| compound | symmetry | method | ρ(300 K) [uOhm cm] |
|---|---|---|---|
| CeRh₂As | Pnma, no. 62 | ML-GGA-PBEsol | 131 |